ML-r2SCAN gives Al$_{3}$As$_{2}$CuTe$_{2}$ (space group P$\bar{4}$m2, No. 115) a bulk modulus of 65 GPa. ML-r2SCAN+D4 gives TiS2 (space group P-3m1) a mean lattice thermal conductivity with one isotope of each element at 300 K by the Boltzmann equation in r2SCAN of 8.5 W/(m K). ML-r2SCAN+rVV10 with HSE06 band edges predicts that thallium bromide (110) [Pm$\bar{3}$m] with a bismuth iridate (111) [Fd$\bar{3}$m] overlayer (remark: this method failed a lab check) has an electron barrier of 0.12 eV. ML-r2SCAN with HSE06 band edges predicts that the $\mathrm{Ba_{Hg}}$ defect in Ba$_{3}$HgMg$_{2}$O$_{12}$W$_{2}$ (space group R3m, No. 160) (in the growth that favours it most) (remark: further charges may be stable) has a formation energy with Fermi level in mid gap of 1.75 eV. ML-r2SCAN+rVV10 gives amorphous Hf$_{0.48}$Ga$_{0.47}$Zr$_{0.05}$O$_{x}$ (remark: a learned potential made the glass) a formation energy of -2.97 eV/atom. ML-r2SCAN gives BaGa$_{2}$O$_{14}$P$_{4}$ (space group P$\bar{1}$, No. 2) an electronic permittivity of 2.75. ML-HSE06 gives Al$_{2}$S$_{12}$Si$_{4}$Sr (space group P4/mcc, No. 124) an electronic permittivity of 4.25. ML-r2SCAN gives crystalline Ta3Ru on amorphous HfSiO4 with 7 O/nm² between them (remark: a learned potential made the glass; this method failed a lab check) an effective work function of 4.50 eV. an ML model of a dielectric-dependent hybrid + spin-orbit coupling gives a Ca$_{0.5}$Pb$_{0.5}$Zr$_{0.75}$Hf$_{0.25}$O$_{3}$/La$_{0.5}$Y$_{0.5}$ScO$_{3}$ heterostructure on a (001) KTaO$_{3}$ substrate (remark: this method failed a lab check) a hole barrier from the first layer into the second of 1.04 eV. ML-r2SCAN gives BiKSe$_{2}$ (space group P3m1, No. 156) an electronic permittivity by r2SCAN of 8.4. ML-r2SCAN+rVV10 gives pentatungsten trisilicide (100) [I4/mcm] grown on Ca$_{4}$P$_{2}$O (001) [I4/mmm] (remark: this method failed a lab check) a work of separation of 1.60 J/m². ML-r2SCAN+rVV10 predicts that cesium lead bromide (110) [Pm$\bar{3}$m] grown on aluminum (110) [Fm$\bar{3}$m], coincidence cell 3 (remark: this method failed a lab check) has a work of separation of 0.56 J/m². ML-r2SCAN predicts that Au$_{3}$C$_{3}$Y (space group Cmcm, No. 63) has a formation energy of -0.12 eV per atom. ML-r2SCAN with HSE06 band edges predicts that a NbIr contact to germanium (111) (remark: this method failed a lab check) has an electron barrier of 0.56 eV. ML-r2SCAN+rVV10 predicts that Cl$_{2}$Mg$_{2}$P (space group P3m1, No. 156) has a shear modulus of 14.1 GPa. ML-r2SCAN gives a (010)-oriented surface of In$_{2}$NiY (space group Cmcm, No. 63) a work function of 3.20 eV.